Surrogate-model predictions

compound & space group & system & theory & remark & result \\
\hline
orthorhombic hafnium(IV) oxide & Pca2₁ & N on the O site paired with Cu in an interstitial position & ML-predicted HSE06 & - & binding energy (energy cost of separating the pair) for N(O)⁺ + Cuᵢ²⁺ ⇌ (N(O)-Cuᵢ)³⁺ 0.08 eV \\
α-Al2O3 & R-3c & La on Al's site next to W on Al's site & surrogate HSE06 & shallow levels aren't counted & (2−/3−) CTL above the VBM 7.78 eV \\